Estimated by a model fitted to DFT

cubic TaC(100) grown on tetragonal AgTcO$_{4}$(112)
functional: surrogate r²SCAN+rVV10
remark: this method failed a lab check: work of separation
work of separation: 1.6 J/m²

monoclinic BiO$_{2}$(111) grown on cubic CuI(110)
functional: surrogate r²SCAN+rVV10
work of separation: 0.74 J/m²

cubic Ta(111) grown on hexagonal Ti$_{3}$AlC$_{2}$(0001)
functional: surrogate r²SCAN+rVV10
work of separation: 3.87 J/m²

monoclinic Cu$_{6}$Sn$_{5}$(100) grown on cubic LaPb$_{3}$(100)
functional: surrogate r²SCAN+rVV10
work of separation: 1.55 J/m²